Estimated by a model fitted to DFT

At the surrogate r²SCAN+rVV10 level, RhSi(100) grown on MoP(10-11) shows a work of separation per unit area of 3.05 J/m^2.
At the surrogate r²SCAN+rVV10 level, Rh(110) grown on Zn<sub>2</sub>V<sub>2</sub>O<sub>7</sub>(021) (remark: this method failed a lab check: work of separation) shows a work of separation per unit area of 1.64 J/m^2.
According to surrogate r²SCAN+rVV10, I4/mmm In(101) on Im-3m Na(110) has a work of separation per unit area of 0.94 J/m^2.
At the surrogate r²SCAN+rVV10 level, the interface between Co(0001) and β-silicon nitride-type Si<sub>3</sub>N<sub>4</sub>(10−10) (remark: this method failed its lab check) shows an interface separation energy of 2.56 J/m^2.
According to surrogate r²SCAN+rVV10, PdSb<sub>2</sub>(100) grown on V<sub>2</sub>B<sub>3</sub>(010) has a work of separation per unit area of 2.73 J/m^2.
At the surrogate r²SCAN+rVV10 level, orthorhombic perovskite BaTiO<sub>3</sub>(100) grown on Si<sub>3</sub>Ge(110) [diamond structure (100)] shows a work of separation per unit area of 1.89 J/m^2.
According to surrogate r²SCAN+rVV10, Nb<sub>5</sub>Se<sub>4</sub>(100) grown on RbI(100) (remark: this method failed a lab check: work of separation) has a work of separation per unit area of 0.17 J/m^2.
At the surrogate r²SCAN+rVV10 level, ZrSi<sub>2</sub>(001) grown on HgIn(01-12) shows a work of separation per unit area of 1.41 J/m^2.
According to surrogate r²SCAN+rVV10, CoGe<sub>2</sub>(201) grown on YTaO<sub>4</sub>(001) (remark: this method failed a lab check: work of separation) has a work of separation per unit area of 0.61 J/m^2.
According to surrogate r²SCAN+rVV10, Li<sub>2</sub>Se(110) grown on Rb<sub>2</sub>O(110) has a work of separation per unit area of 0.74 J/m^2.
At the surrogate r²SCAN+rVV10 level, A15 W(110) grown on NbSe<sub>3</sub>(10-1) shows a work of separation per unit area of 2.45 J/m^2.
At the surrogate r²SCAN+rVV10 level, the interface between Cu(111) and RuO<sub>2</sub>(101) (remark: this method has passed no lab check, and failed one on pairs that react) shows an interface separation energy of 1.95 J/m^2.
According to surrogate r²SCAN+rVV10, P42/mnm MoO2(100) on P212121 BaGeO3(001) (remark: this method failed a lab check: work of separation) has a work of separation per unit area of 0.5 J/m^2.
According to surrogate r²SCAN+rVV10, WP<sub>2</sub>(111) grown on MgSe(100) (remark: this method failed a lab check: work of separation) has a work of separation per unit area of 0.63 J/m^2.
According to surrogate r²SCAN+rVV10, Zr(0001) grown on Fe<sub>3</sub>Si(100) has a work of separation per unit area of 4.06 J/m^2.
According to surrogate r²SCAN+rVV10, Al(111) grown on FePd(001) has a work of separation per unit area of 3.73 J/m^2.